These calculated values have been blurred a little, so none is exact

crystal, symmetry, system, functional, remark, result
rhombohedral LaAlO3, R-3c, Ca on La's site next to a vacancy of La, approximate HSE06, Ca_La–v_La(-4) may not be converged, Eb (energy released on pairing) for Fermi level in the middle of the gap -0.25 eV
alpha-tin monoxide, -, complex of sodium on the tin site and sodium on the tin site, approximate HSE06, -, Eb (energy released on pairing) for neutral pair from neutral constituents 0.08 eV
monoclinic hafnium oxide, "P2_1/c, no. 14", complex of barium on the hafnium site and tungsten on the hafnium site, approximate HSE06, -, Eb (energy released on pairing) for (Ba_Hf-W_Hf)^{2-} from Ba_Hf^{2-} + W_Hf^{0} -0.06 eV
C-type scandium oxide, -, complex of aluminum on the scandium site and an oxygen vacancy, approximate HSE06, -, Eb (energy released on pairing) for (Al_Sc-V_O)^{+} from Al_Sc^{0} + V_O^{+} 0.36 eV
2H-aluminum nitride, -, complex of zinc on the aluminum site and a nitrogen vacancy, approximate HSE06, -, Eb (energy released on pairing) for (Zn_Al-V_N)^{+} from Zn_Al^{-} + V_N^{2+} 1.96 eV
α-Al2O3, R-3c, Si on Al's site next to interstitial H, approximate HSE06, -, Eb (energy released on pairing) for Fermi level at the valence band maximum -0.35 eV
zinc blende aluminum arsenide, "F-43m, no. 216", complex of carbon on the arsenic site and an aluminum vacancy, approximate HSE06, C_As–v_Al can rearrange into a lower defect; v_Al can rearrange into a lower defect, Eb (energy released on pairing) for (C_As-V_Al)^{3-} from C_As^{-} + V_Al^{2-} -0.48 eV
diamond cubic silicon, "Fd-3m, no. 227", complex of a selenium substitutional and nitrogen in an interstitial position, approximate HSE06, -, Eb (energy released on pairing) for neutral pair from neutral constituents 1.82 eV
alpha-quartz silica, "P3_221, no. 154", complex of boron on the silicon site and zirconium on the silicon site, approximate HSE06, -, Eb (energy released on pairing) for neutral pair from neutral constituents 0.47 eV
3C-silicon carbide, -, complex of boron on the carbon site and boron on the carbon site, approximate HSE06, -, Eb (energy released on pairing) for (B_C-B_C)^{-} from B_C^{-} + B_C^{0} 0.6 eV
rutile SnO2, P42/mnm, In on Sn's site next to Nb on Sn's site, approximate HSE06, -, Eb (energy released on pairing) for neutral pair from neutral constituents 2.95 eV
cubic indium phosphide, "F-43m, no. 216", complex of cadmium on the indium site and sulfur on the phosphorus site, approximate HSE06, -, Eb (energy released on pairing) for (Cd_In-S_P)^{0} from Cd_In^{-} + S_P^{+} 0.87 eV
wurtzite gallium nitride, -, complex of a nitrogen vacancy and hydrogen in an interstitial position, approximate HSE06, -, Eb (energy released on pairing) for neutral pair from neutral constituents 2.1 eV
molybdenite (molybdenum disulfide), "P6_3/mmc, no. 194", complex of chlorine on the sulfur site and hydrogen in an interstitial position, approximate HSE06, -, Eb (energy released on pairing) for neutral pair from neutral constituents 0.68 eV
carbon, "Fd-3m, no. 227", complex of an oxygen substitutional and a sulfur substitutional, approximate HSE06, O_C–S_C(-1) has rearranged away from the named sites, Eb (energy released on pairing) for (O_C-S_C)^{-} from O_C^{-} + S_C^{0} 6.53 eV
HfSiO4, I41/amd, P on Si's site next to interstitial H, approximate HSE06, some electrons of P_Si–H_i(-4) may be the host's own; some electrons of P_Si(-3) may be the host's own, Eb (energy released on pairing) for (P_Si-H_i)^{4-} from P_Si^{3-} + H_i^{-} -0.06 eV
hexagonal lanthanum oxide, "P-3m1, no. 164", complex of hafnium on the lanthanum site and a lanthanum vacancy, approximate HSE06, a level of Hf_La(0) may be missing; the host may rearrange around v_La(0), Eb (energy released on pairing) for neutral pair from neutral constituents 4.46 eV
zinc blende gallium arsenide, "F-43m, no. 216", complex of boron on the gallium site and silicon on the arsenic site, approximate HSE06, B_Ga–Si_As(-1) can rearrange into a lower defect, Eb (energy released on pairing) for Fermi level at the conduction band minimum 0.55 eV
β-Ga2O3, C2/m, Al on Ga's site next to interstitial Ga, approximate HSE06, -, Eb (energy released on pairing) for (Al_Ga-Ga_i)^{+} from Al_Ga^{0} + Ga_i^{+} -0.05 eV
bixbyite In2O3, Ia-3, Hf on In's site next to Sn on In's site, approximate HSE06, -, Eb (energy released on pairing) for neutral pair from neutral constituents -0.71 eV
β-Si3N4, P63/m, B on Si's site next to a vacancy of N, approximate HSE06, -, Eb (energy released on pairing) for Fermi level at the valence band maximum 3.44 eV
HZO, "Pc, no. 7", "complex of scandium on the hafnium site and yttrium on the zirconium site, chemically ordered alloy", approximate HSE06, -, Eb (energy released on pairing) for (Sc_Hf-Y_Zr)^{0} from Sc_Hf^{0} + Y_Zr^{0} 0.97 eV
alpha-germanium, -, complex of a bismuth substitutional and a phosphorus substitutional, approximate HSE06, -, Eb (energy released on pairing) for (Bi_Ge-P_Ge)^{0} from Bi_Ge^{+} + P_Ge^{+} + 2 e⁻ 0.76 eV
tetragonal strontium titanate, -, complex of an oxygen vacancy and a titanium vacancy, approximate HSE06, "sensitive to the host's soft mode; the perfect host can distort, which the reference lacks; v_Ti can rearrange into a lower defect", Eb (energy released on pairing) for (V_O-V_Ti)^{2-} from V_O^{2+} + V_Ti^{4-} 1.11 eV
zinc blende SiGe, "F-43m, no. 216", "complex of phosphorus on the silicon site and a silicon vacancy, chemically ordered alloy", approximate HSE06, P_Si–v_Si(-3) can rearrange into a lower defect; P_Si–v_Si can rearrange into a lower defect; P_Si(+1) can rearrange into a lower defect, Eb (energy released on pairing) for (P_Si-V_Si)^{3-} from P_Si^{+} + V_Si^{3-} + e⁻ 1.48 eV
B4 zinc oxide, -, complex of an oxygen vacancy and hydrogen in an interstitial position, approximate HSE06, the atom fills the vacancy, Eb (energy released on pairing) for (V_O-H_i)^{+} from V_O^{0} + H_i^{+} 0.71 eV
IGZO, "P2/m, no. 10", "complex of tin on the indium site and zinc on the gallium site, chemically ordered alloy", approximate HSE06, -, Eb (energy released on pairing) for Fermi level at the valence band maximum 0.21 eV